{"formula": "a-(Hf0.62Zr0.36Si0.02)O2", "xc": "ML-r2SCAN+rVV10", "remark": "a learned potential made the glass", "Young's modulus of elasticity [GPa]": 145}